Surrogate-model predictions

crystal	method	remark	work of separation [J m⁻²]
TiO2 (101) (rutile structure) covered by V (110)	surrogate r2SCAN+rVV10	this method failed a lab check: a work of adhesion's change between two substrates	3.19
PdGa (111) on top of Nb2B3 (010)	surrogate r2SCAN+rVV10	-	4.1
MgWO4 (010) on top of SnO2 (100)	surrogate r2SCAN+rVV10	-	0.63
As (0001) on top of LiF (100)	surrogate r2SCAN+rVV10	this method failed a lab check: work of separation	0.2